Machine-learning estimates, not calculations

When a film of PaAs2(001) on NiS(10-11) is calculated with estimated r2SCAN+rVV10, the work per unit area to separate the interface into two free surfaces is 1.52 J m-2. We ran estimated r2SCAN+rVV10 on the CuPd(110)/Al-terminated 211 MAX-type Ti2AlN(0001) interface (remark: this method has passed no lab check, and failed one on pairs that react) and found that its reversible work per unit area to separate the interface into two free surfaces is 4.01 J m-2. When P63/mmc La(0001) on I4/mmm VNi3(112) is calculated with estimated r2SCAN+rVV10, the work per unit area to separate the interface into two free surfaces is 3.39 J m-2. We ran estimated r2SCAN+rVV10 on a film of Cu(110) on SrCl2(111) (remark: this method failed a lab check: work of separation) and found that its work per unit area to separate the interface into two free surfaces is 0.48 J m-2. When a film of Nb3Se4(10-10) on TmN(100) is calculated with estimated r2SCAN+rVV10 (remark: this method failed a lab check: work of separation), the work per unit area to separate the interface into two free surfaces is 1.67 J m-2. We ran estimated r2SCAN+rVV10 on a film of W2B(101) on ZnAs(010) (remark: this method failed a lab check: work of separation) and found that its work per unit area to separate the interface into two free surfaces is 2.93 J m-2. When a film of NdSe(100) on Y2C3(100) is calculated with estimated r2SCAN+rVV10, the work per unit area to separate the interface into two free surfaces is 1.34 J m-2. When Sr(111) on HfC(110) (rock salt structure) is calculated with estimated r2SCAN+rVV10 (remark: this method has passed no lab check, and failed one on pairs that react), the reversible work per unit area to separate the interface into two free surfaces is 2.72 J m-2. We ran estimated r2SCAN+rVV10 on a film of Ni3P(100) on Mo(100) and found that its work per unit area to separate the interface into two free surfaces is 5.14 J m-2. When a film of V3B4(001) on Zr3Al3C5(0001) is calculated with estimated r2SCAN+rVV10, the work per unit area to separate the interface into two free surfaces is 3.76 J m-2. When a film of YSe(100) on CuAu3(110) is calculated with estimated r2SCAN+rVV10, the work per unit area to separate the interface into two free surfaces is 2.11 J m-2. When a film of V3Si(100) on BaS(100) is calculated with estimated r2SCAN+rVV10 (remark: this method failed a lab check: work of separation), the work per unit area to separate the interface into two free surfaces is 1.8 J m-2. We ran estimated r2SCAN+rVV10 on a film of LaNbO4(22-1) on AgScSe2(10-10) and found that its work per unit area to separate the interface into two free surfaces is 1.06 J m-2. We ran estimated r2SCAN+rVV10 on a film of B13C2(01-12) on ZnO(11-20) (remark: this method failed a lab check: work of separation) and found that its work per unit area to separate the interface into two free surfaces is 3.55 J m-2. We ran estimated r2SCAN+rVV10 on a film of TiB(001) on NbFeSb(110) (remark: this method failed a lab check: work of separation) and found that its work per unit area to separate the interface into two free surfaces is 3.51 J m-2. When the NiAl(110)/rock salt-type NaF(110) interface is calculated with estimated r2SCAN+rVV10 (remark: this method failed a lab check: a work of adhesion's change between two substrates), the reversible work per unit area to separate the interface into two free surfaces is 0.7 J m-2.